Machine-learning estimates, not calculations

With ML-predicted HSE06, we obtain for substitutional Na on the Zr site next to Y on the Si sublattice in ZrSiO4 (I41/amd) (remark: shallow levels aren't counted) an energy of the -1/-2 transition below the conduction band bottom of 4.82 eV.

Calculations on Li at a site normally held by Zn and one K atom in place of a host Zn atom side by side in cubic ZnSe with ML-predicted HSE06 (remark: shallow levels aren't counted) yield a -1/-2 transition level relative to the CBM (downward) of 1.8 eV.

With ML-HSE06, we obtain for a complex of carbon replacing a scandium atom and substitutional indium on the scandium sublattice in bixbyite Sc2O3 (remark: shallow levels aren't counted) a +2/+1 level below the conduction band minimum of 5.06 eV.

With ML-predicted HSE06, we obtain for a complex of an Ag_Hf substitution and Be on the Hf site in polar orthorhombic HfO2 (remark: shallow levels aren't counted) a ε(-1/-2) measured down from the conduction band edge of 4.44 eV.

With ML-predicted HSE06, we obtain for the Fe_Al substitutional defect with the Sc_Al substitutional defect as its nearest neighbour in α-Al2O3 (remark: shallow levels aren't counted) a charge transition level (+2/+1) below the conduction band minimum of 7.63 eV.

Calculations on a manganese interstitial beside palladium substituting for silicon in Si-I with estimated HSE06 (remark: shallow levels aren't counted) yield a ε(+1/0) measured down from the conduction band edge of 0.45 eV.

Calculations on an Ag_Si substitution paired with a V_Si vacancy in β-Si3N4 with surrogate HSE06 (remark: shallow levels aren't counted) yield a E_C − ε(-5/-6) of 1.98 eV.

With surrogate HSE06, we obtain for La on Ga's site next to interstitial Ga in wurtzite GaN (remark: shallow levels aren't counted) a charge transition level (+1/-1) below the conduction band minimum of 0.03 eV.

With ML-predicted HSE06, we obtain for the nearest-neighbour configuration of a single W atom replacing Mo and one Cu atom in place of a host Mo atom in bulk 2H-MoS2 (remark: shallow levels aren't counted) a -2/-3 level below the conduction band minimum of 0.09 eV.

With estimated HSE06, we obtain for a defect pair of Ge-site Ti and the vanadium interstitial in rutile GeO2 (P4_2/mnm, No. 136) (remark: shallow levels aren't counted) an E_CBM - E(+2/+1) of 0.99 eV.

With estimated HSE06, we obtain for a complex of P on the B sublattice and Al at a site normally held by B at nearest-neighbour separation in cubic BN (remark: shallow levels aren't counted) a depth of the 0/-2 level below the CBM of 0.16 eV.

With surrogate HSE06, we obtain for the Cd_Sn-W_Sn complex in rutile SnO2 (remark: shallow levels aren't counted) a charge transition level (+1/0) below the conduction band minimum of 2.34 eV.